Formula & Symmetry & System & Functional & Remark & Result \\
\hline
AgKS4Y2 & No. 63 & Hf substitutional on Y (Hf_Y) & ML-r²SCAN with HSE06 band edges & further charges may be stable & charge-state transition level (0/-) referenced to the VBM 2.31 eV \\
K2ZnP2H8C4O13 & No. 129 & - & ML-r2SCAN & without LO-TO splitting & highest optical phonon frequency at Γ 3417 cm^-1 \\
HfRh3 on Ga2AsP(001) & - & - & ML-r2SCAN & - & specific interface energy γ_i 0.15 J/m2 \\
melt-quenched amorphous (SnO2)0.41(Ga2O3)0.205(WO3)0.386 & - & - & ML-r²SCAN with HSE06's shift & a learned potential made the glass; this method failed a lab check & estimated Tauc gap 3.89 eV \\
As8S3Se3Te3 & No. 62 & neutral S-site vacancy (V_S), S-rich conditions & ML-r2SCAN & - & E_form 1.11 eV \\
a-Co40Fe31Nb11B18 (at.%) & - & - & ML-r2SCAN & a learned potential made the glass; the modulus is about 15% above a fully relaxed glass's & tensile modulus 174 GPa \\
PSb3Sr6 & No. 14 & 300 K & ML-r²SCAN+rVV10 & - & lattice thermal conductivity without isotope scattering 0.69 W m-1 K-1 \\
Bi3LiO5 & No. 187 & - & ML-r2SCAN & - & rigidity modulus 22.2 GPa \\